Estimated by a model fitted to DFT

Crystal & Method & Remark & Result \\
\hline
Pbcn V2C(110) on Pm-3m NdCd(100) & ML-estimated r2SCAN+rVV10 & - & work per unit area to separate the interface into two free surfaces 3.46 J/m² \\
Dy$_{2}$O$_{2}$Te(101) covered by Mo(110) & ML-estimated r2SCAN+rVV10 & this method failed a lab check: work of separation & work per unit area to separate the interface into two free surfaces 1.72 J/m² \\
Zr-terminated orthorhombic perovskite-type CaZrO$_{3}$(010)–CuZn(110) interface & ML-estimated r2SCAN+rVV10 & this method failed a lab check: a work of adhesion's change between two substrates & reversible work per unit area to separate the interface into two free surfaces 1.08 J/m² \\
Fm-3m Au(111) on P63/mcm Ti5Si3(0001) & ML-estimated r2SCAN+rVV10 & - & work per unit area to separate the interface into two free surfaces 3.34 J/m² \\
scheelite-type HfGeO$_{4}$(112)–Zr(0001) interface & ML-estimated r2SCAN+rVV10 & this method failed a lab check: a work of adhesion's change between two substrates & reversible work per unit area to separate the interface into two free surfaces 3.46 J/m² \\
La$_{2}$O$_{2}$Te(102) covered by PdAs$_{2}$(111) & ML-estimated r2SCAN+rVV10 & this method failed a lab check: work of separation & work per unit area to separate the interface into two free surfaces 0.94 J/m² \\
F-43m CdTe(110) on Fd-3m Ag2MoO4(110) & ML-estimated r2SCAN+rVV10 & - & work per unit area to separate the interface into two free surfaces 0.66 J/m² \\
Im-3m Ta(110) on P3121 BiPO4(10-10) & ML-estimated r2SCAN+rVV10 & this method failed a lab check: work of separation & work per unit area to separate the interface into two free surfaces 2.04 J/m² \\
FeAs$_{2}$(010) covered by WC(11-20) & ML-estimated r2SCAN+rVV10 & this method failed a lab check: work of separation & work per unit area to separate the interface into two free surfaces 3.68 J/m² \\
SrAg$_{5}$(11-21) covered by TiIr$_{3}$(111) & ML-estimated r2SCAN+rVV10 & - & work per unit area to separate the interface into two free surfaces 2.73 J/m² \\
RuSb$_{2}$(101) covered by VP(10-10) & ML-estimated r2SCAN+rVV10 & this method failed a lab check: work of separation & work per unit area to separate the interface into two free surfaces 1.82 J/m² \\
AlGaN$_{2}$(100) [wurtzite (11-20)] covered by Ta$_{3}$N$_{5}$(110) & ML-estimated r2SCAN+rVV10 & - & work per unit area to separate the interface into two free surfaces 2.01 J/m² \\